Approximate values from a learned model (not simulated directly).

[ML-r2SCAN meta-GGA] amorphous SiO2/HfO2 with an oxide layer of 75% Yb and 25% Ge (remark: a learned potential made the glass; this method failed a lab check; the HfO2 is largely crystalline): threshold shift = -0.21 V
[ML-r2SCAN meta-GGA] amorphous SiO2/HfO2 with an oxide layer of 50% Ga and 50% Ge (remark: a learned potential made the glass; this method failed a lab check; the HfO2 is largely crystalline): threshold shift = 0.07 V